Estimated by a model fitted to DFT

NiSi$_2$ (110) (fluorite structure) with a Cd (0001) overlayer; ML-estimated r²SCAN+rVV10 (remark: this method has passed no lab check, and failed one on pairs that react); separation work 1.26 J m-2
LaGa$_2$ (0001) (P6/mmm) on a RbSmO$_2$ (0001) (R-3m) substrate; ML-estimated r²SCAN+rVV10 (remark: this method failed a lab check: work of separation); ideal work of separation (W$_{sep}$) 0.66 J m-2
Im-3m Nb(111) on Cmc21 BaMgF4(010); ML-estimated r²SCAN+rVV10 (remark: this method failed a lab check: work of separation); ideal work of separation (W$_{sep}$) 0.82 J m-2
HfSe$_2$ (0001) (P-3m1) on a MgI$_2$ (0001) (P-3m1) substrate; ML-estimated r²SCAN+rVV10; ideal work of separation (W$_{sep}$) 0.21 J m-2
TbHg (110) (Pm-3m) on a TiB (001) (Pnma) substrate; ML-estimated r²SCAN+rVV10; ideal work of separation (W$_{sep}$) 2.98 J m-2
TlInTe$_2$ (110) (I4/mcm) on a CuInSe$_2$ (110) (I-42d) substrate; ML-estimated r²SCAN+rVV10; ideal work of separation (W$_{sep}$) 0.77 J m-2
NiSi$_3$P$_4$ (102) (I-42m) on a Sr$_2$B$_2$O$_5$ (101) (P2$_1$/c) substrate; ML-estimated r²SCAN+rVV10; ideal work of separation (W$_{sep}$) 0.52 J m-2
Y$_2$BiO$_2$ (001) (I4/mmm) on a Ni (111) (Fm-3m) substrate; ML-estimated r²SCAN+rVV10; ideal work of separation (W$_{sep}$) 2.94 J m-2
Ti$_3$AlN (110) (Pm-3m) on a CoGa (110) (Pm-3m) substrate; ML-estimated r²SCAN+rVV10; ideal work of separation (W$_{sep}$) 4.19 J m-2
Pm-3n V3Sn(111) on R-3m PtTe(0001); ML-estimated r²SCAN+rVV10; ideal work of separation (W$_{sep}$) 2.45 J m-2
Si-terminated Mo$_3$Si (110) (A15 structure) with a Sb (0001) overlayer; ML-estimated r²SCAN+rVV10 (remark: this method has passed no lab check, and failed one on pairs that react); separation work 1.14 J m-2
Ta$_4$AlC$_3$ (0001) (P6$_3$/mmc) on a ZrCoBi (110) (F-43m) substrate; ML-estimated r²SCAN+rVV10 (remark: this method failed a lab check: work of separation); ideal work of separation (W$_{sep}$) 3.47 J m-2
Ag (100) (Fm-3m) on a KHoS$_2$ (10-14) (R-3m) substrate; ML-estimated r²SCAN+rVV10 (remark: this method failed a lab check: work of separation); ideal work of separation (W$_{sep}$) 0.91 J m-2
Fm-3m LaSe(100) on Im-3m Ta(100); ML-estimated r²SCAN+rVV10; ideal work of separation (W$_{sep}$) 1.83 J m-2
Mo$_3$Ga (100) (Pm-3n) on an AuI (001) (P4$_2$/ncm) substrate; ML-estimated r²SCAN+rVV10 (remark: this method failed a lab check: work of separation); ideal work of separation (W$_{sep}$) 1.72 J m-2
R-3m CuAlO2(01-12) on I4/mmm SnF4(001); ML-estimated r²SCAN+rVV10; ideal work of separation (W$_{sep}$) 0.62 J m-2
Fm-3m Cu(111) on Fd-3m ZrMo2(100); ML-estimated r²SCAN+rVV10; ideal work of separation (W$_{sep}$) 3.45 J m-2
Y$_3$TaO$_7$ (110) (C222$_1$) on a Bi$_2$GeTe$_4$ (0001) (R-3m) substrate; ML-estimated r²SCAN+rVV10; ideal work of separation (W$_{sep}$) 0.36 J m-2
VH$_2$ (110) (Fm-3m) on a RbSmS$_2$ (0001) (R-3m) substrate; ML-estimated r²SCAN+rVV10 (remark: this method failed a lab check: work of separation); ideal work of separation (W$_{sep}$) 0.25 J m-2
Ag (110) (Fm-3m) on a Pd (100) (Fm-3m) substrate; ML-estimated r²SCAN+rVV10; ideal work of separation (W$_{sep}$) 3.14 J m-2
Mg$_3$Sb$_2$ (10-11) (P-3m1) on a ZnO$_2$H$_2$ (010) (P2$_1$2$_1$2$_1$) substrate; ML-estimated r²SCAN+rVV10; ideal work of separation (W$_{sep}$) 1.16 J m-2
Ti$_6$O (0001) (P-31c) on a CoPt (100) (P4/mmm) substrate; ML-estimated r²SCAN+rVV10; ideal work of separation (W$_{sep}$) 5.44 J m-2
Ni$_2$Si (101) (Co2Si structure) with a Sn (100) overlayer; ML-estimated r²SCAN+rVV10 (remark: this method has passed no lab check, and failed one on pairs that react); separation work 2.04 J m-2
MnAs (10-10) (P6$_3$/mmc) on a PbTiO$_3$ (210) (P4mm) substrate; ML-estimated r²SCAN+rVV10 (remark: this method failed a lab check: work of separation); ideal work of separation (W$_{sep}$) 0.97 J m-2